Output of a DFT surrogate for materials that may not exist:

[ML-r2SCAN+rVV10] tetragonal Cs3NaHg2Cl8 (space group I4/m, No. 87): m_e* = 0.59 m_e
[ML-r2SCAN+rVV10] monoclinic Si16H11NOS (space group Cc, No. 9): m_e* = 1.38 m_e
[ML-r²SCAN] orthorhombic La2NpN4 (space group Pbam, No. 55): m_e* = 1.54 m_e
[ML-r²SCAN] triclinic Zr8AsAu7F48 (space group P1, No. 1): m_e* = 8.3 m_e
[ML-r2SCAN+rVV10] trigonal Mg2Ga2Se3S2 (space group P-3m1, No. 164): m_e* = 0.190 m_e
[ML-r2SCAN+rVV10] orthorhombic Rb3Ta2Ni3AgSe10 (space group Pbam, No. 55): m_e* = 1.62 m_e
[ML-r2SCAN+rVV10] rhombohedral Zn4MnSe5 (space group R3m, No. 160): m_e* = 0.171 m_e
[ML-r2SCAN+rVV10] orthorhombic Cs2CdZnP2 (space group Ibam, No. 72): m_e* = 0.31 m_e
[ML-r2SCAN+rVV10] C10H14DyN3O10 (space group R-3): m_e* = 9.4 m_e
[ML-r2SCAN+U] MnZrTaO6 (space group Cm): m_e* = 3.0 m_e
[ML-r2SCAN+rVV10] monoclinic C8H10As8O4V2 (space group C2/c, No. 15): m_e* = 4.1 m_e
[ML-r2SCAN+U] tetragonal Ni2MnF8 (space group I-42m, No. 121): m_e* = 3.5 m_e